ML estimates for materials that may not exist (not simulated directly).

When ErLi3O3 (space group I41) is calculated with ML-r2SCAN, the CBM effective mass is 0.64 mₑ. We ran ML-HSE06 on a F atom occupying an O lattice site in O4SnTi (space group P2/c) (remark: further charges may be stable) and found that its (+/0) charge transition level above the VBM is 3.71 eV. When SrAsSe3 in bilayer form is calculated with ML-r2SCAN+rVV10 (remark: this method failed a lab check), the work of adhesion is 0.272 J/m². We ran ML-HSE06 on a learned potential's paths on Pb migration by the interstitial mechanism in PbSe3 (space group P-421m) (charge: 2, path: the easiest) and found that its migration energy barrier is 0.39 eV. When Rb6Ba2Mg2H7I7 (space group P-1) is calculated with ML-r2SCAN (remark: without LO-TO splitting), the ω_max(Γ) is 1312 1/cm. When the a-SiO2/thulium oxide/a-HfO2 heterostructure with an interlayer cation sheet density of 3.6×10¹⁴ cm⁻² is calculated with ML-r2SCAN (remark: a learned potential made the glass; this method failed a lab check; the HfO2 is largely crystalline), the threshold voltage shift is -0.244 V. When Pm-3n V3Sn(100) on C2/m Ni3Sn4(20-1) is calculated with ML-r2SCAN+rVV10 (remark: this method failed a lab check), the interfacial work of separation is 3.07 J/m². When Fe4Ho3P8Tb (space group Pmm2) is calculated with ML-r2SCAN, the shear modulus μ is 70 GPa.